Nb<sub>3</sub>B<sub>4</sub>(001)/CaPdF<sub>6</sub>(01-12) interface | ML-r²SCAN+rVV10 | interface dipole potential: -2.6 eV